A fitted model's guesses for materials that may not exist (not simulated directly):

Task: estimate the ML-r2SCAN+rVV10 result for CaMgSe₂ (R3̄m).
Answer: predicted electronic band gap 2.81 eV